ML-r²SCAN gives Cd6HfS8 (Fm-3m) (absolute temperature 300 K) a lattice thermal diffusivity of 0.85 mm²/s. ML-r²SCAN predicts that Ag2N4Ga (C2/m) has an absorption of a small sphere in water (700 to 1350 nm) of 12.8 μm²/μm³. ML-r²SCAN gives RbTl2CdF5 (Immm) a predicted least direct gap with spin-orbit coupling of 3.80 eV. ML-r2SCAN with HSE06 band edges predicts that interstitial Cu in CaSc2TiO6 (R3) (remark: further charges may be stable) has a transition level below conduction band (0/-1) of 0.91 eV. ML-r²SCAN gives Au2PdGa (P4/mmm) an interband ε2 (5 eV) of 6.78. ML-r2SCAN+rVV10 predicts that Sr3PuTe4 (R-3m) has an absorption of a small sphere in water (400 to 700 nm) of 2.67 μm²/μm³. ML-r²SCAN gives Gd2Co2Zr (Immm) an elastic constant (C13) of 62 GPa. ML-r2SCAN+rVV10 gives the hexagonal Pd2Si(10-10)/hexagonal Ru(0001) interface a contact potential of -0.37 eV. ML-r²SCAN gives PdSe2 (palladium diselenide) (Pnnm) a unscreened plasma energy of free electrons of 4.65 eV. ML-r²SCAN gives Cu24Al7Sn (Pm-3m) a cohesive energy of 3.95 eV/atom. ML-r²SCAN gives Li4Sc2O5 (Cmmm) a minimum lattice thermal conductivity of 2.27 W/(m K). ML-r2SCAN+rVV10 gives RbZnUSe3 (Cmcm) (absolute temperature 300 K) a lattice thermal diffusivity of 1.24 mm²/s. ML-r²SCAN predicts that ZnY4Al5 (Pmmm) has a universal anisotropy index of 2.25. ML-r²SCAN predicts that Sr2Li4Ga3Al (P-4m2) has a resistivity times mean free path of 14.5 ×10⁻¹⁶ Ω m². ML-r2SCAN+rVV10 gives Si10H9C5S3N3O3 (P21/c) a volume of 13.9 Å³ per atom. ML-r²SCAN predicts that GaPt5Zn6 (P2/m) has an interband ε2 (2 eV) of 11.7. ML-r²SCAN gives NiZn2Sn (Cmcm) a rms Fermi velocity of 7.70 ×10⁵ m/s. ML-r²SCAN predicts that Cl2Au6ZnGe (Fm-3m) has a plasmonic quality −ε1/ε2 at 633 nm of 0.12. ML-r²SCAN predicts that amorphous Fe46B32Ti22 (remark: a learned potential made the glass) has a mean coordination of 11.7. ML-r2SCAN+rVV10 gives Fr3N14 (R-3) a volume of 19.6 Å³ per atom. ML-r2SCAN+rVV10 and r2SCAN predicts that LiInSiTe4 (Cm) has a largest shear d of 12.6 pC/N. ML-r²SCAN predicts that Sc4IrSi3 (P4/mmm) has a states at the Fermi level of 0.460 per eV per atom. ML-r²SCAN predicts that Nb14PdZn (Cmmm) has a reflectance (550 nm) of 62.4 %. ML-r2SCAN+SOC predicts that Ba2HgTeO6 (C2/m) has a conduction spin splitting coefficient α of 0.0000 eV Å.